Estimates from a network trained on simulations for materials that may not exist:

Formula  Symmetry  Case  Functional  Remark  Defect formation energy with EF halfway between the VBM and CBM [eV]
perovskite yttrium scandate  -  Nd atom occupying a Sc lattice site, in the growth that favours it most  ML-r2SCAN with HSE06 band edges  further charges may be stable  1.31
rhombohedral Hf7Ca2O16  #148  Al atom occupying a Hf lattice site, in the growth that favours it most  ML-r2SCAN with HSE06 band edges  further charges may be stable  0.39
Ba3TeO4Cl2  Amm2  Cl vacancy, in the growth that favours it most  ML-r2SCAN with HSE06 band edges  further charges may be stable  0.68
BaCd(BO3)F  P-6  B vacancy, in the growth that favours it most  ML-r2SCAN with HSE06 band edges  further charges may be stable  4.33